Neural-network predictions for known or invented materials (not simulated directly)

[ML-HSE06+SOC] Al0.6875Ga0.3125As/In0.625Ga0.375P on Zn0.875Cd0.125S(001) (remark: this method failed a lab check): hole barrier from Al0.6875Ga0.3125As into In0.625Ga0.375P = 0.06 eV